Machine-learning estimates, not calculations

{"formula": "cubic PtAl(100) with a cubic lanthanum(110) overlayer", "xc": "ML-estimated r2SCAN+rVV10", "work of separation [J/m²]": 2.67}
{"formula": "P63/m Nb3Te4(10-10) on Pnma GdGaO3(001)", "xc": "ML-estimated r2SCAN+rVV10", "remark": "this method failed a lab check: work of separation", "work of separation [J/m²]": 1.25}
{"formula": "NaCl-type lithium iodide (100) with a CsCl-type VTc(110) overlayer", "xc": "ML-estimated r2SCAN+rVV10", "remark": "this method failed a lab check: work of separation", "work of separation [J/m²]": 0.74}
{"formula": "Pnnm PtGe2(110) on Pm-3m KMgF3(100)", "xc": "ML-estimated r2SCAN+rVV10", "remark": "this method failed a lab check: work of separation", "work of separation [J/m²]": 0.27}
{"formula": "R-3m Ti8C5(01-15) on Immm Rb2PtS2(011)", "xc": "ML-estimated r2SCAN+rVV10", "remark": "this method failed a lab check: work of separation", "work of separation [J/m²]": 1.14}
{"formula": "3C-Ag(111) with a CsCl-type PrMg(100) overlayer", "xc": "ML-estimated r2SCAN+rVV10", "work of separation [J/m²]": 1.85}
{"formula": "tetragonal AgYTe2(001) with a B2 SmRh(110) overlayer", "xc": "ML-estimated r2SCAN+rVV10", "remark": "this method failed a lab check: work of separation", "work of separation [J/m²]": 1.36}
{"formula": "chalcopyrite copper indium telluride (001) with a tetragonal Cu2CdSiTe4(001) overlayer", "xc": "ML-estimated r2SCAN+rVV10", "work of separation [J/m²]": 0.64}
{"formula": "Im-3m W(110) on Pmmm KAuO2(011)", "xc": "ML-estimated r2SCAN+rVV10", "remark": "this method failed a lab check: work of separation", "work of separation [J/m²]": 3.63}
{"formula": "tetragonal copper dialuminide (211) with a hexagonal copper(II) sulfide (0001) overlayer", "xc": "ML-estimated r2SCAN+rVV10", "work of separation [J/m²]": 1.77}
{"formula": "tetragonal Hf2Ge(101) with a CaCu5-type YCo5(0001) overlayer", "xc": "ML-estimated r2SCAN+rVV10", "work of separation [J/m²]": 4.07}
{"formula": "B2 TbZn(110) with a cubic hafnium dodecaboride (110) overlayer", "xc": "ML-estimated r2SCAN+rVV10", "work of separation [J/m²]": 3.78}
{"formula": "rhombohedral RbLaSe2(0001) with a hexagonal titanium(0001) overlayer", "xc": "ML-estimated r2SCAN+rVV10", "remark": "this method failed a lab check: work of separation", "work of separation [J/m²]": 0.3}
{"formula": "hexagonal beryllium oxide (11-20) with a rhombohedral AgScO2(01-12) overlayer", "xc": "ML-estimated r2SCAN+rVV10", "work of separation [J/m²]": 1.72}
{"formula": "cubic barium sulfide (100) with a D03 LaMg3(100) overlayer", "xc": "ML-estimated r2SCAN+rVV10", "remark": "this method failed a lab check: work of separation", "work of separation [J/m²]": 0.64}
{"formula": "tetragonal yttrium disilicide (001) with an orthorhombic Y3Ge5(001) overlayer", "xc": "ML-estimated r2SCAN+rVV10", "work of separation [J/m²]": 2.04}